RbAuS4 (P2/c) by ML-r2SCAN → electron effective mass 0.8 m_e
IrTa3O9 (P6322) by ML-r²SCANh (remark: without LO-TO splitting) → highest zone-center phonon 935 cm-1